Learned estimates of DFT results for real and hypothetical materials (not calculations).

crystal  space group  case  method  remark  result
Pd4Rh4Ba3  R-3m, No. 166  neutral rhodium vacancy, Rh-rich chemical potentials  ML-r2SCAN  -  formation enthalpy 0.43 eV
RuAl(110)–single-layer PtSe2 interface  -  -  ML-r²SCAN+rVV10 with HSE06 band edges  this method failed a lab check  n-type SBH 1.11 eV
HfPoO4(110) slab  I41md, No. 109  from the bulk band edges  ML-HSE06  -  E_vac − E_VBM 7.10 eV
Mo2Ra3O7  Immm, No. 71  -  ML-HSE06  -  estimated E_g 0.65 eV
Ti3Hg2O8  P4332, No. 212  vanadium-for-titanium substitution  ML-HSE06  further charges may be stable  donor level (+/0) above E_v 1.87 eV
SrSnO3/Y0.5Bi0.5GaO3 heterojunction on a (001) LaInO3 substrate  -  -  an ML model of a dielectric-dependent hybrid+SOC  this method failed a lab check  band offset VBM(SrSnO3) − VBM(Y0.5Bi0.5GaO3) -1.33 eV
ZrTe2–single-layer BiOCl interface  -  -  ML-r²SCAN+rVV10 with HSE06 band edges  this method failed a lab check  n-type SBH 0.32 eV
Mn3Se2S  P-6m2, No. 187  -  ML-HSE06  -  ε_∞ 7.72